Surrogate-model predictions

With estimated r²SCAN+rVV10, we obtain for a film of orthorhombic HfGeTe₄ (010) on tetragonal barium titanate (110) a work of separation of 0.4 J/m2.

Calculations on P-43m Cu3NbS4(100) on I4/mmm K2HgO2(001) with estimated r²SCAN+rVV10 yield a work of separation of 0.8 J/m2.

With estimated r²SCAN+rVV10, we obtain for a film of C15 LuIr₂ (100) on tetragonal Sr₂Nb₅O₉ (001) a work of separation of 2.1 J/m2.

Calculations on the cadmium (0001)–Ta-terminated tantalum nitride (0001) (tungsten carbide type) interface with estimated r²SCAN+rVV10 (remark: this method has passed no lab check, and failed one on pairs that react) yield a work of separation of 3.1 J/m2.

Calculations on a film of tetragonal dicobalt boride (101) on cubic rubidium oxide (110) with estimated r²SCAN+rVV10 (remark: this method failed a lab check: work of separation) yield a work of separation of 1.2 J/m2.

With estimated r²SCAN+rVV10, we obtain for a film of orthorhombic platinum monogermanide (101) on L21 Co₂FeAl (110) a work of separation of 3.2 J/m2.

Calculations on Cmc21 MoP2(010) on Immm Rb2PtS2(001) with estimated r²SCAN+rVV10 (remark: this method failed a lab check: work of separation) yield a work of separation of 0.6 J/m2.

With estimated r²SCAN+rVV10, we obtain for a film of cubic ScPt₃ (111) on hexagonal Pt₂B (0001) a work of separation of 4.1 J/m2.

With estimated r²SCAN+rVV10, we obtain for the antimony (0001)–CrB-structured niobium monoboride (010) interface (remark: this method has passed no lab check, and failed one on pairs that react) a work of separation of 2.1 J/m2.

Calculations on a film of MAX-phase Zr₂InN (0001) on rhombohedral sodium lutetium sulfide (0001) with estimated r²SCAN+rVV10 (remark: this method failed a lab check: work of separation) yield a work of separation of 0.5 J/m2.

Calculations on Fm-3m Ca(111) on Pm-3m YPt3(110) with estimated r²SCAN+rVV10 yield a work of separation of 3.7 J/m2.

With estimated r²SCAN+rVV10, we obtain for I4/m Zr5Te4(100) on Fm-3m CaF2(110) (remark: this method failed a lab check: work of separation) a work of separation of 0.6 J/m2.

With estimated r²SCAN+rVV10, we obtain for a film of fluorite-type radium fluoride (111) on cubic gallium antimonide (111)B a work of separation of 0.9 J/m2.

With estimated r²SCAN+rVV10, we obtain for Pm-3m ScPt3(110) on Pnma SrGd2O4(001) (remark: this method failed a lab check: work of separation) a work of separation of 1.7 J/m2.

With estimated r²SCAN+rVV10, we obtain for P4mm BaTiO3(110) on Cmcm TlI(111) a work of separation of 0.5 J/m2.

Calculations on the zinc (0001)–zircon-structured yttrium orthovanadate (110) interface with estimated r²SCAN+rVV10 (remark: this method failed a lab check: a work of adhesion's change between two substrates) yield a work of separation of 0.4 J/m2.